Values estimated by a neural network for possibly hypothetical materials:

Calculations on the GaAs/In$_{0.3125}$Al$_{0.625}$Ga$_{0.0625}$As heterojunction, pseudomorphic on Al$_{0.9375}$Ga$_{0.0625}$As(001) with ML-HSE06 + spin-orbit coupling (remark: this method failed a lab check) yield a VBO (GaAs − In$_{0.3125}$Al$_{0.625}$Ga$_{0.0625}$As) of 0.23 eV.
With ML-r²SCAN+rVV10 with HSE06 band edges, we obtain for I4/mcm Zr$_{2}$Si (001)/R$\bar{3}$m CsICl$_{2}$ (01$\bar{1}$2), lattice match 3 (remark: this method failed a lab check) an n-SBH of 1.71 eV.
With ML-r2SCAN, we obtain for cubic ScHfPtZn intermetallic (F$\bar{4}$3m) a B$_{0}$ of 136 GPa.
Calculations on a Zn-on-Cu antisite in tetragonal AgCuSiTe$_{4}$Zn (I$\bar{4}$) with ML-HSE06 (remark: further charges may be stable) yield a donor level (+/0) above E$_{v}$ of 0.97 eV.
With ML-r²SCAN+rVV10, we obtain for amorphous Si–Y–Ta–O (17.3 at.% Si, 12.5 at.% Y, 4.8 at.% Ta and 65.4 at.% O) (remark: a learned potential made the glass) a mass density ρ$_{m}$ of 4.33 g/cc.
With ML-r²SCAN+rVV10 with HSE06 band edges, we obtain for Im$\bar{3}$m Fe (111)/P6$_{3}$/mmc Zr$_{2}$N$_{2}$S (0001) (remark: this method failed a lab check) an n-SBH of -0.04 eV.
Calculations on AgAuTe4 (P2/c) with ML-HSE06 with spin-orbit coupling yield an estimated band gap E$_{g}$ of 0.00 eV.
Calculations on orthorhombic Ce$_{4}$Fe$_{2}$Ge$_{2}$Mg$_{3}$N$_{6}$ (Pmm2) with ML-r2SCAN yield a ρ(300 K) of 87 μΩ-cm.
Calculations on the (106) surface of tetragonal beryllium tin arsenide (BeSnAs$_{2}$) (I$\bar{4}$2d) (from the bulk band edges) with ML-HSE06 yield a valence band maximum below the vacuum level of 5.22 eV.
With ML-r²SCAN+rVV10 with HSE06 band edges, we obtain for Pm$\bar{3}$m HoMg (110)/I$\bar{4}$2m Cu$_{2}$CdGeTe$_{4}$ (001) (remark: this method failed a lab check; 4f levels left out) an n-SBH of 0.30 eV.
Calculations on the SrSnO$_{3}$/LaYO$_{3}$ heterojunction, pseudomorphic on PrScO$_{3}$(001) with an ML model of a dielectric-dependent hybrid + spin-orbit coupling (remark: this method failed a lab check) yield a VBO (SrSnO$_{3}$ − LaYO$_{3}$) of -0.70 eV.
With ML-r2SCAN, we obtain for tetragonal hafnium zirconium thallium carbide (HfZr$_{13}$Tl$_{6}$C$_{8}$) (I4mm) a heat of formation of -0.73 eV atom⁻¹.
With ML-r²SCAN+rVV10, we obtain for the (031) surface of orthorhombic Ag$_{5}$BiCs$_{12}$CuNb$_{5}$Te$_{24}$ (F222) a surface formation energy of 0.22 J m⁻².
Calculations on amorphous Ba53Zr47 oxynitride with 30% N with ML-r²SCAN+rVV10 (remark: a learned potential made the glass) yield an elastic modulus (E) of 61 GPa.
With ML-r2SCAN, we obtain for Co3Ni4Rh2 (C2/m) a heat of formation of 0.01 eV atom⁻¹.
Calculations on the (010) surface of orthorhombic Ga$_{4}$N$_{4}$OZn (Cmc2$_{1}$) with ML-r2SCAN yield a valence band maximum below the vacuum level of 5.75 eV.